# Estimates from a network trained on simulations

According to ML-r2SCAN+rVV10, the (21-34) surface of Ag2Sr3S4 in R-3m has an IP of 4.4 eV. According to ML-r2SCAN meta-GGA, Pt9WV2 in P4/mmm has a predicted band-gap energy of 0.0 eV.